Estimates from a network trained on simulations for known or invented materials

Within ML-r²SCAN, Ti5Zn2Sb (space group I4/mcm) is found to have an Im ε$_{inter}$ at ħω = 1.5 eV of 23. Within ML-r²SCAN, Mg$_{4}$Ti$_{3}$Zn$_{5}$Ga$_{3}$Pd$_{4}$ (space group P2$_{1}$/m) is found to have a solar absorptance of an opaque sample of 39 %.